# Learned estimates of DFT results

Task: estimate the ML-r2SCAN+rVV10 with HSE06 band edges result for a Zn(0001) contact to 1L-PbI2 (remark: this method failed a lab check).
Answer: ΦBn -0.02 eV

Task: estimate the ML-r2SCAN+U result for monoclinic HgLuO3 (No. 9).
Answer: effective mass of electrons 2.37 m0

Q: What does an ML model of a dielectric-dependent hybrid + SOC give for K0.5Na0.5Ta0.25Nb0.75O3/Ca0.5Pb0.5TiO3 (substrate: KTa0.5Sb0.5O3(001)) (remark: this method failed a lab check)?
A: The electron barrier from K0.5Na0.5Ta0.25Nb0.75O3 into Ca0.5Pb0.5TiO3 is 0.37 eV.

Task: estimate the ML-r2SCAN meta-GGA result for amorphous Zr13.5W9.7Bi8.2O68.6 (remark: a learned potential made the glass).
Answer: dielectric constant κ (static) 18.8

Q: What does an ML model of a learned potential give for amorphous Ge39Sb6Si3Se41As11?
A: The mass per unit volume is 4.67 g/cm^3.

Task: estimate the ML-HSE06 hybrid DFT result for orthorhombic HfCuTlSe3 (No. 62).
Answer: high-frequency dielectric constant ε∞ 8.9

Q: What does ML-r2SCAN meta-GGA give for a (22-1)-oriented monoclinic Al2Pd4Ca3 surface (No. 12)?
A: The specific surface energy is 0.95 J/m².

Q: What does ML-r2SCAN+rVV10 give for P63/mmc Co(0001) on R-3m YOF(0001) (remark: this method failed a lab check)?
A: The ideal work of separation is 0.47 J/m².